(103) TiHfCrO7 surface [Pmmn], from the bulk band edges by ML-HSE06 -> ionization energy 9.05 eV
Hf3Si2 on zinc oxide (10-10) by ML-r2SCAN with HSE06 band edges (remark: this method failed a lab check) -> E_c − E_F at the interface -0.24 eV
Fm-3m Al(110) on Pnma SrCaSn(101), fit 3 by ML-r2SCAN+rVV10 with HSE06 band edges (remark: this method failed a lab check) -> E_c − E_F at the interface 0.22 eV
a-C42H36Si22 (1.872 g/cc) by ML-r2SCAN+rVV10 (remark: a learned potential made the glass) -> E_form 0.08 eV per atom